Within ML-r2SCAN, rhombohedral LiAuCl6 [R-3] is found to have a predicted aV (lowest direct gap) of 0.3 eV.
monoclinic RbKMnI4 [P2_1/m] was studied in ML-r2SCAN+U+rVV10, where its predicted aV (lowest direct gap) equals 1.2 eV.
monoclinic Ca2YTaN4 [P2/m] was studied in ML-r2SCAN, where its predicted aV (lowest direct gap) equals 1.9 eV.
Within ML-r2SCAN, rhombohedral MgRuO3 [R-3] is found to have a predicted aV (lowest direct gap) of 0.7 eV.
triclinic BaVAsSe4S2 [P1] was studied in ML-r2SCAN, where its predicted aV (lowest direct gap) equals 1.6 eV.
triclinic barium hexafluoroantimonate [P-1] was studied in ML-r2SCAN+rVV10, where its predicted aV (lowest direct gap) equals -0.1 eV.
Within ML-r2SCAN, trigonal SrGeIrO6 [P312] is found to have a predicted aV (lowest direct gap) of 0.4 eV.
Within ML-r2SCAN, La2Tc2O7 [Fd-3m] is found to have a predicted aV (lowest direct gap) of 1.3 eV.
triclinic RhNiO(VO4) [P-1] was studied in ML-r2SCAN, where its predicted aV (lowest direct gap) equals 0.3 eV.
trigonal SrAgYF6 [P312] was studied in ML-r2SCAN, where its predicted aV (lowest direct gap) equals 0.5 eV.
Within ML-r2SCAN+U+rVV10, hexagonal Tl3Al2Br9 [P6_3/mmc] is found to have a predicted aV (lowest direct gap) of 1.6 eV.
tetragonal CuInCrO4 [P4_122] was studied in ML-r2SCAN+U, where its predicted aV (lowest direct gap) equals -0.4 eV.
orthorhombic Ba3SrY2Be2O9 [C222_1] was studied in ML-r2SCAN, where its predicted aV (lowest direct gap) equals -1.4 eV.
tetragonal Mg2AuInSe4 [I-42m] was studied in ML-r2SCAN+rVV10, where its predicted aV (lowest direct gap) equals -2.9 eV.
tetragonal Cd2GeSiP4 [I-4] was studied in ML-r2SCAN, where its predicted aV (lowest direct gap) equals -2.7 eV.
Within ML-r2SCAN+rVV10, tetragonal Li2BaSnS4 [I-42m] is found to have a predicted aV (lowest direct gap) of 0.9 eV.